Machine-learning estimates, not calculations

ML-estimated r2SCAN+rVV10 run on P63/mmc Nb4AlC3(0001)/Fd-3m SrPd2(100) interface finished: work per unit area to separate the interface into two free surfaces = 3.2 J/m²
ML-estimated r2SCAN+rVV10 run on R-3m KErS2(10-14)/Pm-3m CsPbCl3(110) interface finished: work per unit area to separate the interface into two free surfaces = 0.36 J/m²
ML-estimated r2SCAN+rVV10 run on P63/mmc Zr(0001)/P-3m1 TiTe2(0001) interface finished: work per unit area to separate the interface into two free surfaces = 2 J/m²
ML-estimated r2SCAN+rVV10 run on C2 Ni5Ge3(100) on Cmcm VB(010) finished: work per unit area to separate the interface into two free surfaces = 4.7 J/m²
ML-estimated r2SCAN+rVV10 run on Im-3m Ir3Ge7(110)/Pa-3 PtAs2(110) interface (remark: this method failed a lab check: work of separation) finished: work per unit area to separate the interface into two free surfaces = 2.22 J/m²
ML-estimated r2SCAN+rVV10 run on R-3m As(0001)/Fm-3m CaTe(100) interface (remark: this method failed a lab check: work of separation) finished: work per unit area to separate the interface into two free surfaces = 0.34 J/m²
ML-estimated r2SCAN+rVV10 run on Fd-3m LuIr2(111)/R-3m NaRhO2(0001) interface (remark: this method failed a lab check: work of separation) finished: work per unit area to separate the interface into two free surfaces = 1.28 J/m²
ML-estimated r2SCAN+rVV10 run on P21/m TaSe3(001)/Cmc21 Ge2ON2(110) interface (remark: this method failed a lab check: work of separation) finished: work per unit area to separate the interface into two free surfaces = 0.47 J/m²